Estimated by a model fitted to DFT

1. alpha-Al2O3, Ca on Al's site next to interstitial O: ML-predicted HSE06 energy gain upon Ca_Al(-1) + O_i(0) → Ca_Al–O_i(-1) 0.65 eV
2. o-HfO2 [Pca21], single K interstitial as a nearest neighbour of Ta occupying one Hf site: ML-predicted HSE06 binding energy (attraction positive) for Ta_Hf(0) + K_i(+1) → Ta_Hf–K_i(+1) 0.27 eV
3. 4H-SiC, Si_C-V_C complex: ML-predicted HSE06 fixed-charge binding energy (q = -1) 1.37 eV
4. zinc-blende GaAs, Sr_Ga substitutional defect as a nearest neighbour of N at a site normally held by As: ML-predicted HSE06 defect-pair binding energy for N_As(0) + Sr_Ga(0) → N_As–Sr_Ga(0) 0.96 eV
5. wurtzite AlN, In substituting for Al adjacent to Be occupying one Al site: ML-predicted HSE06 Fermi-level-dependent binding energy at the conduction band's bottom 0.08 eV
6. monoclinic ZrO2 [P21/c], In on the Zr site beside B substituting for Zr: ML-HSE06 binding energy of the complex formed via B_Zr(+1) + In_Zr(-1) → B_Zr–In_Zr(0) 1.14 eV
7. diamond cubic Si [Fd-3m], Na interstitial adjacent to the F interstitial: ML-estimated HSE06 binding energy (positive if they attract) (between neutral defects) 1.5 eV
8. wurtzite GaN, single Cl atom replacing N directly beside C occupying one Ga site: ML-predicted HSE06 binding energy at E_F = mid-gap 0.35 eV